Output of a DFT surrogate for known or invented materials (not simulated directly)

Calculations on In0.5625Ga0.4375As0.375P0.625/In0.375Ga0.625As0.9375P0.0625 on InP(001) with ML-HSE06 + SOC (remark: this method failed a lab check) yield a CBO (In0.375Ga0.625As0.9375P0.0625 − In0.5625Ga0.4375As0.375P0.625) of -0.24 eV.
With ML-r2SCAN on a learned potential's paths, we obtain for Ag vacancy (Va_Ag) diffusion in cubic Ag3VO4 (#218) (ion charge: 1, path: the easiest) a diffusion energy barrier of 0.06 eV.
Calculations on tetragonal CaH3Si (#129) with ML-DFT (r2SCAN) yield a plasma frequency ωp of 3.41 eV.
With ML-DFT (r2SCAN), we obtain for tetragonal Cd2SnSiAs4 (#82) a hole effective mass of 0.37 m0.
With ML-r2SCANh, we obtain for monoclinic Mg2Ti3O8 (#12) a static dielectric constant ε0 of 43.3.
Calculations on InP0.125As0.875/In0.75Al0.25As0.75Sb0.25 on InAs(001) with ML-HSE06 + SOC (remark: this method failed a lab check) yield a VBO (InP0.125As0.875 − In0.75Al0.25As0.75Sb0.25) of -0.16 eV.
Calculations on BaHgGaF7 (P21/c) with ML-hybrid DFT (HSE06) yield an electronic dielectric constant of 2.46.
Calculations on orthorhombic Na3CrN3 (#36) with ML-hybrid DFT (HSE06) yield an estimated electronic band gap of 1.98 eV.
Calculations on a-Al2O3 covered by CuSc, with 7 interfacial O atoms per nm² with ML-DFT (r2SCAN) (remark: a learned potential made the glass; this method failed a lab check) yield an EWF of 3.46 eV.
With ML-r2SCAN+rVV10, we obtain for Pt(001) bonded to CrB-structured VB(111) (remark: this method failed a lab check) an interfacial work of separation of 5.03 J/m^2.
With ML-DFT (r2SCAN), we obtain for a dilute Mn solute in Al (P63/mmc) a solution enthalpy referenced to the pure solute element of -0.52 eV.
Calculations on monoclinic Cu3Mg2SbO6 (#12) with ML-hybrid DFT (HSE06) yield an estimated electronic band gap of 2.47 eV.
Calculations on the orthorhombic Mo8Mn (113) surface (#38) with ML-DFT (r2SCAN) yield a work function of 4.31 eV.
With ML-r2SCAN+rVV10, we obtain for amorphous tin gallium lanthanum oxide (Sn0.75Ga0.2La0.05O1.875) (remark: a learned potential made the glass) an elastic modulus of 126 GPa.
With ML-r2SCAN+rVV10, we obtain for amorphous tin gallium oxide (Sn0.73Ga0.27O1.865) (remark: a learned potential made the glass) a ΔE_form of -1.80 eV per atom.
Calculations on the orthorhombic Ca2Ru2Al (001) surface (#71) with an ML model of the study of adsorption in HSE06+D4 (starting from r2SCAN's structures) yield a CO adsorption energy (HSE06+D4) of -1.85 eV.
Calculations on cubic Ca2HgAl (#225) with ML-DFT (r2SCAN) yield an electron-phonon resistivity at 300 K of 21.3 uOhm cm.
With an ML model of a dielectric-dependent hybrid + SOC, we obtain for PbZr0.25Sn0.75O3/PbHfO3 grown on PbHfO3(001) (remark: this method failed a lab check) a VBO (PbZr0.25Sn0.75O3 − PbHfO3) of -0.24 eV.
Calculations on monoclinic Pb2Sb2S5 (#14) with ML-r2SCAN+rVV10 (remark: without LO-TO splitting) yield an ω_max(Γ) of 323 cm-1.
Calculations on In0.1875Al0.125Ga0.6875As/GaAs grown on GaSb(001) with ML-HSE06 + SOC (remark: this method failed a lab check) yield a VBO (In0.1875Al0.125Ga0.6875As − GaAs) of -0.12 eV.
With ML-r2SCAN+rVV10, we obtain for amorphous zinc tungsten silicon oxide (Zn0.63W0.28Si0.09O1.65) (remark: a learned potential made the glass) a ΔE_form of -2.01 eV per atom.
Calculations on amorphous Si83Y12Ti5 oxynitride with 38% N with ML-DFT (r2SCAN) (remark: a learned potential made the glass) yield an energy of formation per atom of -2.24 eV per atom.
Calculations on amorphous B55Nb28Si17 with ML-DFT (r2SCAN) (remark: a learned potential made the glass) yield a mass density ρm of 5.94 g/cm3.
With ML-DFT (r2SCAN), we obtain for triclinic YbHfNiPbF11 (#2) an electronic contribution to the dielectric constant from r2SCAN of 2.65.